Surrogate-model predictions

When a H_i-F_As pair in zinc-blende boron arsenide is calculated with ML-HSE06 hybrid DFT, the pair binding energy ((F_As–H_i)^{1-} formed from F_As^{0} + H_i^{1-}, positive means attraction) is 2.21 eV.
We ran estimated HSE06 hybrid DFT on an O_i-Ba_Hf pair in monoclinic hafnia (P2_1/c) and found that its pair binding energy (neutral pair from neutral constituents, positive means attraction) is 1.6 eV.
When a F_i-Be_i pair in wurtzite gallium nitride (P6_3mc) is calculated with ML-estimated HSE06 hybrid DFT, the pair binding energy (n-type limit, E_F = E_c, positive means attraction) is 1.62 eV.
When a Si_i-Nb_Si pair in beta-silicon nitride is calculated with surrogate HSE06 hybrid DFT, the pair binding energy ((Nb_Si–Si_i)^{3-} formed from Nb_Si^{1-} + Si_i^{2-}, positive means attraction) is 1.18 eV.